Values estimated by a neural network for known or invented materials (not simulated directly):

compound & symmetry & theory & result \\
\hline
F-43m SiGe(110) on Pnma YAlO3(110), fit 3 & - & ML-r2SCAN+rVV10 & interface dipole potential 2.0 eV \\
Ge$_{8}$P$_{3}$H$_{6}$O$_{3}$F$_{17}$ & #173 & ML-r2SCAN+rVV10 & energy distance from the lowest conduction band to the next 0.0 eV \\
PaNaF$_{6}$ & #166 & ML-r²SCAN & effective mass of holes in the c direction 3 m₀ \\
Al$_{3}$KCs$_{2}$Cl$_{12}$ & #5 & ML-r2SCAN+U & electron effective mass along the c axis 0.5 m₀ \\
InPt$_{2}$Ti$_{2}$Sb & #122 & ML-r²SCAN & maximum longitudinal piezoelectric coefficient d$_{33}$* 4 pC/N \\
BaLiCsCl$_{4}$ & #11 & ML-r2SCAN+rVV10 shifted to the HSE06 gap & absorption coefficient at 589 nm from direct transitions 0 per μm \\
Pm-3m NbIr3(110) on Pm-3m TaIr3(100), fit 3 & - & ML-r2SCAN+rVV10 & V$_{CPD}$ -0.4 eV \\
RuAl(110) on Si3N4(0001) (β-silicon nitride structure) & - & ML-r2SCAN+rVV10 & vertical distance across the interface 1.6 angstrom \\